Learned estimates of DFT results for real and hypothetical materials (not first-principles results):

With ML-r2SCAN+rVV10, we obtain for Ce3CuN (Pm-3m) a hydrostatic bulk modulus of 72 GPa.
With ML-r2SCAN, we obtain for K2PdBrF3 (Amm2) a hydrostatic bulk modulus of 25 GPa.
Calculations on Al5Ni2Ti (I4/mmm) with ML-r2SCAN yield a hydrostatic bulk modulus of 136 GPa.
Calculations on HfCu8Pd3 (R3m) with ML-r2SCAN yield a hydrostatic bulk modulus of 169 GPa.
With ML-r2SCAN+rVV10, we obtain for InAuAg2Te4 (I-42m) a hydrostatic bulk modulus of 50 GPa.
Calculations on Ag12CuZnBr12F12 (R-3) with ML-r2SCAN yield a hydrostatic bulk modulus of 36 GPa.
Calculations on Hg3Zn9Sc2Cs3As (P4) with ML-r2SCAN yield a hydrostatic bulk modulus of 30 GPa.
Calculations on Rh6GaSc (P4/mmm) with ML-r2SCAN yield a hydrostatic bulk modulus of 221 GPa.
Calculations on bismuth orthoborate (P2/c) with ML-r2SCAN yield a hydrostatic bulk modulus of 64 GPa.
With ML-r2SCAN, we obtain for Zn3PtRu2Zr3 (P-62c) a hydrostatic bulk modulus of 159 GPa.
Calculations on MoNi3CoGa2Ti2 (I4/mmm) with ML-r2SCAN yield a hydrostatic bulk modulus of 186 GPa.
Calculations on V3Se4 (P63/m) with ML-r2SCAN yield a hydrostatic bulk modulus of 47 GPa.
Calculations on SrBMg2 (P-6m2) with ML-r2SCAN yield a hydrostatic bulk modulus of 36 GPa.
Calculations on WTiY2O8 (P1) with ML-r2SCAN yield a hydrostatic bulk modulus of 144 GPa.
With ML-r2SCAN, we obtain for WAg12Li3O (Cmme) a hydrostatic bulk modulus of 91 GPa.
With ML-r2SCAN+rVV10, we obtain for Cu2CaBaSi2 (P4mm) a hydrostatic bulk modulus of 43 GPa.